Surrogate-model predictions

Calculations on CsCl-type NdHg(110) on top of palmierite-type Ba$_{3}$P$_{2}$O$_{8}$(0001) with ML-estimated r2SCAN+rVV10 (remark: this method failed a lab check: work of separation) yield a work of separation of 0.58 J/m2.

With ML-estimated r2SCAN+rVV10, we obtain for cubic YMg(100) on top of hexagonal Nb$_{2}$GaC(0001) a work of separation of 2.99 J/m2.

With ML-estimated r2SCAN+rVV10, we obtain for P63/mmc Ti(10-11) on Cmcm ScGe(111) a work of separation of 2.95 J/m2.

With ML-estimated r2SCAN+rVV10, we obtain for trigonal Sb$_{2}$Te(0001) on top of orthorhombic BaBr$_{2}$(001) (remark: this method failed a lab check: work of separation) a work of separation of 0.24 J/m2.

Calculations on hexagonal TaSi$_{2}$(0001) on top of rhombohedral CdCN$_{2}$(11$\bar{2}$0) with ML-estimated r2SCAN+rVV10 (remark: this method failed a lab check: work of separation) yield a work of separation of 1.5 J/m2.

Calculations on C15 NdMg$_{2}$(110) on top of spinel MgSc$_{2}$S$_{4}$(110) with ML-estimated r2SCAN+rVV10 (remark: this method failed a lab check: work of separation) yield a work of separation of 1.44 J/m2.

With ML-estimated r2SCAN+rVV10, we obtain for tetragonal W$_{5}$Si$_{3}$(100) on top of orthorhombic Cs$_{2}$P$_{3}$(001) (remark: this method failed a lab check: work of separation) a work of separation of 0.81 J/m2.

Calculations on Fm-3m Ag(100) on P63/m Nb3Se4(10-10) with ML-estimated r2SCAN+rVV10 yield a work of separation of 1.28 J/m2.

Calculations on hexagonal BaAg$_{5}$(0001) on top of hexagonal MnSb(10$\bar{1}$0) with ML-estimated r2SCAN+rVV10 yield a work of separation of 1.34 J/m2.

With ML-estimated r2SCAN+rVV10, we obtain for tetragonal CoGa$_{3}$(111) on top of fluorite-type PtIn$_{2}$(111) a work of separation of 1.76 J/m2.

With ML-estimated r2SCAN+rVV10, we obtain for tetragonal WB(001) on top of orthorhombic Pd$_{3}$S(111) a work of separation of 3.67 J/m2.

With ML-estimated r2SCAN+rVV10, we obtain for hexagonal Dy(0001) on top of ferroelectric orthorhombic ZrO$_{2}$(100) (remark: this method failed a lab check: work of separation) a work of separation of 2.27 J/m2.

Calculations on tetragonal MnIr(110) on top of monoclinic V$_{2}$O$_{5}$(001) with ML-estimated r2SCAN+rVV10 (remark: this method failed a lab check: work of separation) yield a work of separation of 2.16 J/m2.

Calculations on monoclinic Ni$_{3}$Sn$_{4}$(001) on top of rhombohedral LiRhO$_{2}$(10$\bar{1}$4) with ML-estimated r2SCAN+rVV10 (remark: this method failed a lab check: work of separation) yield a work of separation of 1.71 J/m2.

With ML-estimated r2SCAN+rVV10, we obtain for I41/amd Sn(110) on Pm-3m Cu3Au(100) a work of separation of 2.3 J/m2.

With ML-estimated r2SCAN+rVV10, we obtain for orthorhombic NiSi(111) on top of emplectite BiCuS$_{2}$(001) (remark: this method failed a lab check: work of separation) a work of separation of 1.69 J/m2.

Calculations on orthorhombic Pd$_{7}$Se$_{4}$(100) on top of hexagonal PtSb(10$\bar{1}$0) with ML-estimated r2SCAN+rVV10 yield a work of separation of 1.7 J/m2.

Calculations on Pnma BaCO3(101) on I4/mmm BaO2(001) with ML-estimated r2SCAN+rVV10 yield a work of separation of 0.42 J/m2.

Calculations on bcc V(100) on top of hexagonal Ti(0001) with ML-estimated r2SCAN+rVV10 yield a work of separation of 4.27 J/m2.

Calculations on TaN(11$\bar{2}$0) (P$\bar{6}$2m) on top of cubic SrSe(100) with ML-estimated r2SCAN+rVV10 (remark: this method failed a lab check: work of separation) yield a work of separation of 0.77 J/m2.

Calculations on hexagonal GaN(11$\bar{2}$0) on top of tetragonal MgAs$_{4}$(100) with ML-estimated r2SCAN+rVV10 yield a work of separation of 0.7 J/m2.

Calculations on spinel Mg$_{2}$GeO$_{4}$(111) on top of monoclinic MnPS$_{3}$(001) with ML-estimated r2SCAN+rVV10 yield a work of separation of 0.53 J/m2.

With ML-estimated r2SCAN+rVV10, we obtain for cubic MgSe(100) on top of tetragonal BiOI(001) a work of separation of 0.36 J/m2.

Calculations on rhombohedral CrBr$_{3}$(0001) on top of cubic Xe(111) with ML-estimated r2SCAN+rVV10 yield a work of separation of 0.15 J/m2.